Surrogate-model predictions (not first-principles results)

Q: What does ML-DFT-r2SCAN give for RhZn3As3 in C2/m?
A: The predicted energy gap is 0.00 eV.

Task: estimate the ML-r2SCAN with HSE06 band edges result for nickel incorporated on the aluminum sublattice in AlLa2O6Sc in P21/c (remark: further charges may be stable).
Answer: trap level Et − Ev (-/0) 1.60 eV